Surrogate-model predictions

Ccce AuSn4(010) on Pm-3m SrMg(100)
functional: ML-r2SCAN+rVV10
work of separation: 1.6 J/m²

AlF₃(011̄2)/AgMg(110) interface
functional: ML-r2SCAN+rVV10
remark: this method failed a lab check: a work of adhesion's change between two substrates
work of separation: 0.6 J/m²

P6₃/mmc Tm(101̄1)/Fd3̄m NdMg₂(110) stack
functional: ML-r2SCAN+rVV10
work of separation: 2.1 J/m²

I4/mmm TiAl₃(101)/I4/mcm CuAl₂(211) stack
functional: ML-r2SCAN+rVV10
work of separation: 3 J/m²

P6₃/mcm Sc₅Si₃(0001)/R3̄m TlBiS₂(0001) stack
functional: ML-r2SCAN+rVV10
remark: this method failed a lab check: work of separation
work of separation: 1.5 J/m²

Pm3̄m ThTe(110)/Fm3̄m Ni(111) stack
functional: ML-r2SCAN+rVV10
work of separation: 3.1 J/m²

P6₃/mmc Cd(0001)/P2₁3 PdGa(100) stack
functional: ML-r2SCAN+rVV10
work of separation: 1.7 J/m²

Pna21 ZnCl2(100) on Pnma CuSbS2(001)
functional: ML-r2SCAN+rVV10
work of separation: 0.7 J/m²

I4/mmm Pt₂Si(100)/Pbcm CaNb₂O₄(100) stack
functional: ML-r2SCAN+rVV10
remark: this method failed a lab check: work of separation
work of separation: 1.9 J/m²

P4₂/n Zr₃Si(100)/Pm3̄m SrTiO₃(100) stack
functional: ML-r2SCAN+rVV10
remark: this method failed a lab check: work of separation
work of separation: 2.9 J/m²

Fd-3m NdMg2(110) on Fm-3m Al(110)
functional: ML-r2SCAN+rVV10
work of separation: 2.1 J/m²

Pm3̄m TmAu(100)/I4₁/a SrWO₄(001) stack
functional: ML-r2SCAN+rVV10
remark: this method failed a lab check: work of separation
work of separation: 1.6 J/m²

P4₂/mnm FeF₂(001)/R3m Ga₃PO₇(112̄0) stack
functional: ML-r2SCAN+rVV10
work of separation: 2.1 J/m²

Pm-3m TiRu(111) on I4/mcm Ta2Ni(110)
functional: ML-r2SCAN+rVV10
work of separation: 5.1 J/m²

R3̄m KPrS₂(101̄4)/F4̄3m InAs(110) stack
functional: ML-r2SCAN+rVV10
work of separation: 0.5 J/m²

P-6m2 TaN(10-10) on Fm-3m SrO(100)
functional: ML-r2SCAN+rVV10
remark: this method failed a lab check: work of separation
work of separation: 0.7 J/m²